Neural-network predictions for possibly hypothetical materials (not first-principles results):

Within ML-r2SCAN+rVV10 with HSE06 band edges, the KZnF3(100)/Ge(100) interface, lattice match 2 is found to have a valence-band offset (KZnF3 minus Ge) of -4.2 eV.

Within ML-r2SCAN+U, As2 Mn3 O8 [No. 82] is found to have an estimated energy band gap of 2.0 eV.

Rb2Tl2PdO6 [I-43m] was studied in ML-r2SCAN, where its effective mass of a hole (m*h) equals 4 mₑ.

Within ML-r2SCAN+U and HSE06, MgMn2(BO3)2 [R-3] is found to have a static dielectric constant of 10.

Within ML-r2SCAN, B3 Li3 O12 Te2 [No. 230] is found to have a clamped-ion dielectric permittivity ε(∞) of 3.2.

Ca2 O9 Pb2 Ta1 [No. 2] was studied in ML-r2SCAN, where its shear modulus equals 46 GPa.

KHf2N3 [Cmcm] was studied in ML-r2SCAN, where its E_f equals -1.5 eV/atom.

Within ML-r2SCAN+rVV10, PtIn2(111) grown on AlGaN2(100) [wurtzite (11-20)] (remark: this method failed a lab check) is found to have a work of separation of 1.3 J m⁻².